P6_3/mcm EuNa6Sc3C6N6O3 (RT): ML-estimated in-plane lattice constant = 5.688 Å

Fd-3m MgCr1.2Rh0.8O4 (RT): ML-estimated in-plane lattice constant = 6.047 Å

P-62m YAgGe (RT): ML-estimated in-plane lattice constant = 6.52 Å

R-3m AgGeCl2 (RT): ML-estimated in-plane lattice constant = 5.961 Å

P4/mbm Hf2Ge2CuOs5 (RT): ML-estimated in-plane lattice constant = 6.206 Å